# Values estimated by a neural network (not calculations)

We ran ML-r2SCAN meta-GGA on the (010) surface of LiBaBO3 (space group P21/c) (from the bulk band edges) and found that its ionization potential (IP) is 5.12 eV.
We ran ML-r²SCAN+U on a (10-1)-oriented Ca2AlSbO6 surface (space group #14) (from the bulk band edges) and found that its ionization potential (IP) is 6.99 eV.
We ran ML-HSE06 hybrid DFT on a (310)-oriented RaPo surface (space group #221) (from the bulk band edges) and found that its ionization potential (IP) is 4.16 eV.
When a (100)-oriented GeAs4Se8 surface (space group #216) (from the bulk band edges) is calculated with ML-HSE06 hybrid DFT, the ionization potential (IP) is 5.36 eV.